Within ML-HSE06+SOC, the AlₓGa₁₋ₓN (x = 0.8125)/MgₓZn₁₋ₓO (x = 0.375) interface (substrate: Mg₀.₁₈₇₅Zn₀.₈₁₂₅O(101̄0)) (remark: this method failed a lab check) is found to have an electron barrier from the first layer into the second of -0.69 eV. Within ML-HSE06+SOC, the In₀.₈₇₅Al₀.₁₂₅As₀.₅₆₂₅P₀.₄₃₇₅/InₓAl₁₋ₓAs (x = 0.625) interface (substrate: InP(110)) (remark: this method failed a lab check) is found to have an electron barrier from the first layer into the second of 0.14 eV.